| Crystal | Symmetry | Method | Intraband plasma frequency [eV] |
|---|---|---|---|
| Al6 Cu1 Mg27 Zn2 | P-42m | ML-r²SCAN | 5.09 |
| LaAs3 | P21/m | ML-r²SCAN | 0.88 |
| ZrIn2Pt9 | I4mm | ML-r²SCAN | 3.31 |
| Ba1 Ga2 Sn6 | I4mm | ML-r²SCAN | 5.00 |
| Ga17 Rh1 Sr1 | R3m | ML-r²SCAN | 3.98 |
| Sc2Mn7 | P1 | ML-r²SCAN | 0.99 |
| P2 Sc6 Si1 | P2₁/c | ML-r²SCAN | 1.38 |
| Be4 Ga3 Nb2 Si1 V6 | Amm2 | ML-r²SCAN | 2.03 |
| O12 P2 Sb1 Ti1 V2 | Pmc2₁ | ML-r²SCAN | 0.48 |
| Ag1 Au2 Pd1 Sr8 | P2/m | ML-r²SCAN | 2.39 |
| Al5 Pt1 Rh4 | P4/mmm | ML-r²SCAN | 4.73 |
| CaHf2MgSbS | Pc | ML-r²SCAN | 2.55 |
| Ga1 In3 O1 | P-31c | ML-r²SCAN | 5.31 |
| Ag1 Cu2 Mn1 | P4/mmm | ML-r²SCAN | 6.25 |
| As2 Ca3 Co1 Hf1 | P4₂/mnm | ML-r²SCAN | 1.63 |
| Hf2 La2 Zn1 | C2/c | ML-r²SCAN | 2.19 |